Properties predicted by machine learning for possibly hypothetical materials (not simulated directly):

Zr5Si3 on 3C-SiC(110) was studied in ML-r²SCAN with HSE06 band edges (remark: this method failed a lab check), where its electron barrier equals 0.48 eV.
KMgAl3TeSi2O12 (C2) was studied in ML-r2SCAN meta-GGA, where its estimated band gap equals 4.24 eV.
the PbSnO3/KTaO3 interface, strained to BiScO3 (001) was studied in an ML model of a dielectric-dependent hybrid+SOC (remark: this method failed a lab check), where its hole barrier from the first layer into the second equals 0.53 eV.
Within ML-r2SCAN meta-GGA, a dilute Co impurity in fcc gold is found to have a heat of solution from its element of 0.64 eV.